Predictions of a model fitted to DFT for known or invented materials:

Q: What does ML-r²SCAN give for the Au/InP(001) interface?
A: The interface energy is 0.44 J/m².

Task: estimate the ML-r²SCAN result for the ScGe/H-terminated diamond(001) interface.
Answer: interface energy 1.39 J/m²

Task: estimate the ML-r²SCAN result for TiAl on ZnTe(001).
Answer: interface energy 0.66 J/m²

Q: What does ML-r²SCAN give for the PdSi/diamond(001) interface?
A: The interface energy is 3.91 J/m².

Task: estimate the ML-r²SCAN result for HfAl3 on BeTe(001).
Answer: interface energy 1.00 J/m²

Q: What does ML-r²SCAN give for the ErPt₂/Ge(001) interface?
A: The interface energy is 0.39 J/m².

Task: estimate the ML-r²SCAN result for the HfGe/Cd₂SeTe(110) interface.
Answer: interface energy 0.54 J/m²

Q: What does ML-r²SCAN give for the Sc₂Pt/CdSe(0001̄) interface?
A: The interface energy is -1.10 J/m².

Q: What does ML-r²SCAN give for Ti3Ir on AlN(10-10)?
A: The interface energy is 1.44 J/m².

Q: What does ML-r²SCAN give for Ag3Sn on BeTe(001)?
A: The interface energy is 0.57 J/m².

Q: What does ML-r²SCAN give for the AuCu/InP(001) interface?
A: The interface energy is 0.65 J/m².

Q: What does ML-r²SCAN give for the Mo₂N/Si(110) interface, with segregated Ge?
A: The interface energy is 0.96 J/m².

Task: estimate the ML-r²SCAN result for the NiZn/Si(001) interface, with segregated In.
Answer: interface energy 0.47 J/m²

Task: estimate the ML-r²SCAN result for the ScRh₃/Si(110) interface, with segregated Ge.
Answer: interface energy -1.48 J/m²

Task: estimate the ML-r²SCAN result for the PdZn/AlAs(001) interface.
Answer: interface energy 0.89 J/m²

Task: estimate the ML-r²SCAN result for the Y₅Ge₃/Si(111) interface, with segregated S.
Answer: interface energy -0.75 J/m²

Q: What does ML-r²SCAN give for the Nb₃Rh/Ge(001) interface?
A: The interface energy is 0.52 J/m².

Task: estimate the ML-r²SCAN result for the Ta₂Si/InAlAs₂(110) interface.
Answer: interface energy 1.48 J/m²

Task: estimate the ML-r²SCAN result for AuSn on ZnTe(001).
Answer: interface energy 0.59 J/m²

Q: What does ML-r²SCAN give for the Hf₂Au/Si(111) interface, with segregated La?
A: The interface energy is 0.12 J/m².

Q: What does ML-r²SCAN give for the RhIn/AlGaN₂(0001) interface?
A: The interface energy is 1.75 J/m².

Q: What does ML-r²SCAN give for the Ba/CdSe(0001̄) interface?
A: The interface energy is -4.20 J/m².

Q: What does ML-r²SCAN give for the RhSi/AlSb(001) interface?
A: The interface energy is 0.82 J/m².

Q: What does ML-r²SCAN give for NiP3 on Si(110), with segregated Be?
A: The interface energy is 0.61 J/m².